Cr(100)/SnS2(0001) interface by ML-r2SCAN+rVV10 with HSE06 band edges (remark: this method failed a lab check) -> Φ_Bn 0.73 eV
AgSeP3 (P21/c) by ML-r²SCAN -> predicted E_gap 0.97 eV
Se32S32Ge22As14 glass by ML-HSE (remark: a learned potential made the glass) -> predicted band gap (tail states excluded) 2.58 eV
PtSb deposited on 6H-SiC(0001) by ML-r2SCAN with HSE06 band edges (remark: this method failed a lab check) -> Φ_Bn 1.35 eV
C16H19BrO3S (P-1) by ML-r²SCAN -> hole effective mass 11.5 mₑ
NaTe3O8 (C2/m), (10-1) face, from the bulk band edges by ML-r2SCAN+U -> ionization potential (IP) 6.89 eV
Tm(10-10)/BaSe3(001) interface by ML-r2SCAN+rVV10 with HSE06 band edges (remark: this method failed a lab check; 4f levels left out) -> Φ_Bn 0.37 eV
VTe2–single-layer WSe2 interface by ML-r2SCAN+rVV10 -> W_ad (unrelaxed) 0.29 J m⁻²
Sr4BeAl7O27B8F (R3) by ML-HSE -> predicted E_gap 6.47 eV
LaY3N4 (C2/m) by ML-r²SCAN -> ΔE_f -1.83 eV/atom
GaAs(111)B/NdTe(100) by ML-r2SCAN+rVV10 (remark: this method failed a lab check) -> work of separation (WoS) 1.30 J m⁻²
Pnma Cr3C2(001) on P63/mmc Na3Sb(0001) by ML-r2SCAN+rVV10 with HSE06 band edges (remark: this method failed a lab check) -> Φ_Bn -0.35 eV
Tl2SrPo2 (C2/m) by ML-r2SCAN and r2SCAN+rVV10 -> high-frequency relative permittivity 11.0
CrInSiO5 (Cm), (010) face by ML-r²SCAN -> ionization potential (IP) 5.97 eV
Ga2O3-Al2O3-WO3-In2O3 glass (26.2 mol% Ga2O3, 20.5 mol% Al2O3 and 17.2 mol% In2O3, balance WO3) by ML-r2SCAN+rVV10 (remark: a learned potential made the glass) -> modulus of elasticity in tension 85 GPa
SiO2-Al2O3-ZrO2 glass (25 mol% Al2O3 and 12.5 mol% ZrO2, balance SiO2) by ML-r²SCAN (remark: a learned potential made the glass) -> zero-frequency dielectric constant 6.34
Ta(110) on BaO(001) by ML-r2SCAN+rVV10 with HSE06 band edges -> Φ_Bn -0.15 eV
Al0.5Ga0.5As0.625P0.375/CdSe heterostructure grown on InP(001) by ML-HSE06+SOC (remark: this method failed a lab check) -> barrier height for holes going from Al0.5Ga0.5As0.625P0.375 to CdSe 0.57 eV
Zr2SrP3 (P-3m1), (01-13) face by ML-r²SCAN -> workfunction 3.32 eV
S77Ge14As9 glass by ML-r2SCAN with HSE06's shift (remark: a learned potential made the glass; this method failed a lab check) -> predicted band gap energy by the Tauc method 2.42 eV
NaInF4 (Pbcn) by ML-HSE -> high-frequency relative permittivity 2.06
PtNi4Co4 (I4/mmm) by ML-r²SCAN -> predicted E_gap 0.00 eV
Sr3CaGe2O8 (I-4), Ge and Sr on each other's sites, charge: 0 by ML-r²SCAN -> formation energy of a close antisite pair 5.06 eV
monolayer MoS2 on WSi2(110) by ML-r2SCAN+rVV10 -> W_ad (unrelaxed) 0.95 J m⁻²